## hexagonal ZrDy3Ge2 (#194)
ML-r²SCAN results
largest principal value of ω_p: 3.07 eV

## orthorhombic YScAg4 (#65)
ML-r²SCAN results
best-axis ρλ: 16.2 ×10⁻¹⁶ Ω m²

## La3Sc3Ta2B (C2/m)
ML-r²SCAN results
lightness (L*): 80.9

## orthorhombic FrSn3Te2At3Ru (#39)
ML-r2SCAN+rVV10 shifted to the HSE06 gap results
n_c(589 nm): 4.09

## BaGa2Se4 (Pmc21), at 300 K
ML-r2SCAN+rVV10 results
lattice thermal conductivity at a grain size of 100 nm: 1.23 W m-1 K-1

## Ge2CS2 (I-4m2)
ML-HSE results
atomic volume: 18.9 Å³/atom

## Rb3Mn2SbO6 (C2/m)
ML-r²SCAN results
vib. free energy (50 K): 49.3 meV per atom

## RaTiBi4O9 (P4mm), interstitial Ti, in the growth that favours it most
ML-r2SCAN with HSE06 band edges results
remark: further charges may be stable
E_form at the VBM (q = +1): 2.57 eV

## melt-quenched amorphous Zr0.61Si0.28Y0.11O1.94
ML-r2SCAN+rVV10 results
remark: a learned potential made the glass
average bond distance: 2.057 Å

## trigonal Sc2H2BrCl3 (#156)
ML-r2SCAN+rVV10 results
C11: 119 GPa

## rhombohedral Cu3In3Te8 (#166)
ML-r²SCAN results
interconnect figure of merit ρλ: 37.0 ×10⁻¹⁶ Ω m²

## Sr2NbN3 (Cmcm)
ML-r²SCAN results
ΔH_f (incl. SOC): -1.29 eV per atom

## tetragonal AuSn2Te3 (#123)
ML-r²SCAN results
crystal density: 7.80 g/cm³

## orthorhombic Tm2ZnGa3Ir3Rh6 (#21)
ML-r²SCAN results
imaginary dielectric function ε_2 (interband only) at 2 eV: 23.0

## trigonal Y3ZrAl5Co3 (#156)
ML-r²SCAN results
spectral reflectance R(λ) at 633 nm: 52.9 %

## tetragonal Ba2SO2N2 (#139)
ML-r²SCAN results
hole effective mass m_h* in the (001) plane: 0.99 m_0

## monoclinic Y6In5Te (#12)
ML-r2SCAN+rVV10 results
imaginary dielectric function ε_2 (interband only) at 3 eV: 11.4

## cubic Hg3Te2I2 (#199)
ML-r2SCAN+rVV10 shifted to the HSE06 gap results
theoretical maximum power conversion efficiency of a 0.5 μm thick solar cell from direct absorption: 11.6 %

## monoclinic Ta3IrO6 (#5)
ML-HSE results
magnetic moment per atom: 0.000 Bohr magnetons per atom

## AgMg(110) coating on NaTaO3(001) (orthorhombic perovskite type)
ML-r2SCAN+rVV10 results
remark: this method failed a lab check
Young contact angle θ_Y: 90 °

## monoclinic TlAsO3 (#14)
ML-r2SCAN shifted to the HSE06 gap results
predicted absorption onset relative to the band gap: 0.181 eV

## triclinic Sc4Cd2B3SbS14 (#2)
ML-r²SCAN results
vib. free energy (50 K): 49.0 meV per atom

## orthorhombic CsTbMo2O8 (#49)
ML-r2SCAN+rVV10 results
crystal density: 5.13 g/cm³

## tetragonal MoCrNi6 (#123)
ML-r²SCAN results
plasma frequency along the direction where it is lowest: 2.14 eV